Rough figures, taken from calculations and perturbed at random.

The ideal work of separation for an InGa3N4(010) [wurtzite (11-20)]/InN(10-10) junction, according to approximate r2SCAN+rVV10, is 1.8 J m-2.
Approximate r2SCAN+rVV10 with HSE06 band edges puts the valence band offset Ev(SiGe) − Ev(Si3Ge) for the SiGe(110)/Si3Ge(112) [diamond structure (110)] heterointerface at -0.29 eV.
For reference, the approximate HSE06 hybrid DFT Eb for neutral pair from neutral constituents (isolated defects minus complex) for the chlorine–chlorine complex (ClS–ClS) in molybdenite (moly disulfide) (P6_3/mmc) is 0.37 eV.
The approximate HSE06 hybrid DFT number for the Eb for (Lu_Hf–Ti_Hf)^{0} formed from Lu_Hf^{0} + Ti_Hf^{0} (isolated defects minus complex) of the titanium–lutetium complex (TiHf–LuHf) in baddeleyite-type hafnium(IV) oxide is about 0.33 eV.
Applied to the silicon–aluminum complex (SiHf–AlZr) in monoclinic hafnium zirconate (Pc, ordered alloy) (remark: some electrons of Al_Zr–Si_Hf(-2) may be the host's own), approximate PBE0 gives the (2-/-) CTL above the VBM as about 5.09 eV.
Entry for Ta migration by the vacancy mechanism in TiO2 (P42/mnm, rutile, on Ti's site, paired with a vacancy of Ti, charge -3): approximate r2SCAN meta-GGA ΔEm ([0 0 1] direction) = about 1.95 eV.
